Rough figures, taken from calculations and perturbed at random

approximate HSE06 run on polar orthorhombic HfO2, V_Hf-H_i pair (remark: the host may rearrange around v_Hf–H_i(+1); the host may rearrange around v_Hf–H_i(0)) finished: transition level above valence band (+1/0) = 2.01 eV